Estimates from a network trained on simulations for real and hypothetical materials.

- film of CuAl2(110) (I4/mcm) on YOF(0001) (R-3m): ML-r2SCAN+rVV10 with HSE06 band edges (remark: this method failed a lab check) n-SBH 2.09 eV
- film of V8N(100) (P4_2/mnm) on CoAl2O4(100) (Fd-3m): ML-r2SCAN+rVV10 with HSE06 band edges (remark: this method failed a lab check) n-SBH 2.57 eV
- film of Cu3Al(021) (Pmmn) on BaSrTi2O6(110) (I4mm) [perovskite (100)]: ML-r2SCAN+rVV10 with HSE06 band edges (remark: this method failed a lab check) n-SBH 0.15 eV
- film of Er(0001) (P6_3/mmc) on Mg2Sn(111) (Fm-3m): ML-r2SCAN+rVV10 with HSE06 band edges (remark: this method failed a lab check; 4f levels left out) n-SBH -0.11 eV
- P4/mmm NbRu(101) on Fm-3m PbSe(100): ML-r2SCAN+rVV10 with HSE06 band edges (remark: this method failed a lab check) n-SBH -0.17 eV
- film of Mo2C(101) (Pbcn) on ZrO2(110) (P2_1/c): ML-r2SCAN+rVV10 with HSE06 band edges (remark: this method failed a lab check) n-SBH 1.39 eV
- film of Pt6Si5(001) (P2_1/m) on GeO2(100) (P4_2/mnm): ML-r2SCAN+rVV10 with HSE06 band edges (remark: this method failed a lab check) n-SBH 0.05 eV
- film of CoS2(100) (Pa-3) on CuAlO2(01-12) (R-3m): ML-r2SCAN+rVV10 with HSE06 band edges (remark: this method failed a lab check) n-SBH 2.23 eV
- film of Au(111) (Fm-3m) on SiSe2(010) (Ibam), fit 2: ML-r2SCAN+rVV10 with HSE06 band edges (remark: this method failed a lab check) n-SBH 0.79 eV
- film of TaAs2(20-1) (C2/m) on ZnAl2S4(100) (Fd-3m): ML-r2SCAN+rVV10 with HSE06 band edges (remark: this method failed a lab check) n-SBH 1.15 eV
- film of ZrB2(10-11) (P6/mmm) on InSe(0001) (R3m): ML-r2SCAN+rVV10 with HSE06 band edges (remark: this method failed a lab check) n-SBH 0.15 eV
- film of TaN(100) (Fm-3m) on MgS(100) (Fm-3m): ML-r2SCAN+rVV10 with HSE06 band edges (remark: this method failed a lab check) n-SBH 0.70 eV